Machine-learning estimates, not calculations

| formula | symmetry | case | theory | binding energy (positive if they attract) (between neutral defects) [eV] |
|---|---|---|---|---|
| zinc-blende SiGe | F-43m | Nb substituting for Ge next to Sb on the Ge site, an ordered alloy | estimated HSE06 | 0.38 |